Estimates from a network trained on simulations for possibly hypothetical materials (not calculations)

ML-r²SCAN run on SnMnTeO₆ (112̄4) surface (P3̄1c, #163) finished: CH₃ adsorption energy using the regularized-restored SCAN (r²SCAN) functional = 0.0 eV
an ML model of a learned potential run on amorphous La₀.₃₈Al₀.₃₄Si₀.₂₈O₁.₆₄ finished: mass per unit volume = 4.2 g/cm3
ML-r²SCAN run on InSiS₃ (0001) surface (R3̄, #148) finished: surface formation energy = 0.0 J m⁻²
ML-r2SCAN+rVV10 with HSE06 band edges run on In(101)–orthorhombic perovskite-structured YAlO₃(010) interface finished: n-type Schottky barrier height = 3.5 eV